amorphous silicon magnesium titanium oxide (Si0.58Mg0.38Ti0.04O1.62); ML-r2SCAN (remark: a learned potential made the glass); formation energy per atom -2.9 eV atom⁻¹
ScTa2Ga4 [I4/mmm], (101) surface; ML-r2SCAN; surface energy σ 1.7 J m⁻²
NaIO4 [I41/a]; ML-r2SCAN; electron effective mass m* 0.6 m_e
InxAl1−xP (x = 0.375)/ZnSe1−xTex (x = 0.4375) on InP(001); ML-HSE06+SOC (remark: this method failed a lab check); valence band offset ΔEv (positive if lower in ZnSe0.5625Te0.4375) -0.2 eV
BaY2(SeO3)4 [P-1, #2]; ML-r2SCAN+U; predicted energy band gap 4.7 eV
In0.125Al0.25Ga0.625As/silicon on ZnSe(001); ML-HSE06+SOC (remark: this method failed a lab check); valence band offset ΔEv (positive if lower in Si) 0.0 eV
AgZr2S4 [Fd-3m], (311) surface; ML-r2SCAN+rVV10; surface energy σ 0.9 J m⁻²
1L-InSe contacted by osmium(0001); ML-r2SCAN+rVV10 with HSE06 band edges (remark: this method failed a lab check); n-type barrier height 0.7 eV
KxNa1−xTaO3 (x = 0.5)/KTaxNb1−xO3 (x = 0.75) on K0.5Na0.5NbO3(001); an ML model of a dielectric-dependent hybrid+SOC (remark: this method failed a lab check); valence band offset ΔEv (positive if lower in KTa0.75Nb0.25O3) 0.0 eV
ordered Hg0.25Zn0.75 [C2, #5]; ML-r2SCAN; predicted energy band gap 0.0 eV
Cu2GeO3 [Cc, #9], Fe at the Ge position; an ML model of the study of a defect (r2SCAN, against HSE06's band edges) (remark: further charges may be stable); ΔHf of the defect at EF = E_VBM + Eg/2 in its most favorable growth limit 0.3 eV
NaTa0.25Sb0.75O3/BaHf0.75Sn0.25O3 on La0.5Y0.5Ga0.25Sc0.75O3(001); an ML model of a dielectric-dependent hybrid+SOC (remark: this method failed a lab check); conduction band offset ΔEc (positive if lower in NaTa0.25Sb0.75O3) 2.6 eV